Surrogate-model predictions

P63/mmc Mg(10-10) on P-6m2 WC(10-11) by ML-estimated r2SCAN+rVV10 → separation work 2.6 J/m²
Cmcm ZrSi2(021) on Pm-3m BaMoO3(110) by ML-estimated r2SCAN+rVV10 → separation work 1.5 J/m²
orthorhombic RuB2 (110) deposited on tetragonal TiAl (110) by ML-estimated r2SCAN+rVV10 → separation work 3.9 J/m²
F-43m ZnSe(100) on F-43m InP(100) by ML-estimated r2SCAN+rVV10 → separation work 2 J/m²
Pd (001)/TiB (210) (FeB structure) interface by ML-estimated r2SCAN+rVV10 (remark: this method has passed no lab check, and failed one on pairs that react) → ideal work of separation (W_sep) 4.5 J/m²
NaCl-type ThP (100) deposited on rhombohedral NaHF2 (01-12) by ML-estimated r2SCAN+rVV10 (remark: this method failed a lab check: work of separation) → separation work 0.6 J/m²
hexagonal ZrNi3 (0001) deposited on hexagonal MgB2 (10-11) by ML-estimated r2SCAN+rVV10 → separation work 3.5 J/m²
trigonal SiTe2 (0001) deposited on body-centered cubic W (100) by ML-estimated r2SCAN+rVV10 → separation work 3.4 J/m²
rhombohedral KErS2 (0001) deposited on tetragonal Ca4As2O (101) by ML-estimated r2SCAN+rVV10 → separation work 0.8 J/m²
monoclinic Ta2Se3 (10-1) deposited on B2 SmRh (110) by ML-estimated r2SCAN+rVV10 → separation work 1.6 J/m²
tetragonal Hf3Ge2 (111) deposited on orthorhombic Cu3Ge (001) by ML-estimated r2SCAN+rVV10 → separation work 3.2 J/m²
P63/mmc VP(10-10) on Fd-3m NdMg2(111) by ML-estimated r2SCAN+rVV10 → separation work 2.4 J/m²